These calculated values have been blurred a little, so none is exact

approximate HSE06 run on bulk hexagonal BN, N on B's site next to O on N's site (remark: some electrons of N_B–O_N(-2) may be the host's own) finished: -1/-2 ionization level above the VBM = 4.71 eV
approximate r2SCAN run on CdTe, vacancy-assisted Be on Cd sites (with V_Cd) in the -2 charge state, zinc-blende (remark: The lowest form's or the saddle's largest moves, in the smaller cell and then in HSE06, add up to over 0.8 Å, so HSE06's value is less sure) finished: migration enthalpy (in all three dimensions) = 1.86 eV
approximate HSE06 run on monoclinic HfO2, 1NN complex of Zr substituting for Hf with In on the Hf sublattice finished: transition level above valence band (+1/0) = 0.29 eV
approximate HSE06 run on SiGe, ordered as zinc blende (the real alloy is random), nearest-neighbor pair of a fluorine atom at an interstitial site and tin in place of one germanium atom (remark: Sn_Ge–F_i(0) may not be converged; Sn_Ge(0) can rearrange into a lower defect; F_i can rearrange into a lower defect) finished: binding energy in the neutral charge state = 0.05 eV
approximate HSE06 run on ZnS in F-43m, Be_Zn-V_Zn pair with charge -2, zinc-blende finished: migration barrier (in all three dimensions) = 2.11 eV
approximate HSE06 run on Si2N2O, Co interstitial in the +1 charge state, orthorhombic, unpaired electrons: 2 finished: migration barrier (along [0 0 1]) = 0.07 eV
approximate HSE06 run on zinc-blende GaSb, Ga monovacancy immediately neighbouring the Te_Sb substitutional defect finished: binding energy (positive if they attract) (Fermi level at the conduction band's bottom) = 1.19 eV
approximate HSE06 run on C in Fd-3m, substitutional Ge on the C sublattice next to interstitial C (remark: Ge_C–C_i(-2) may not be converged) finished: binding energy (Fermi level at the conduction band's bottom) = 2.67 eV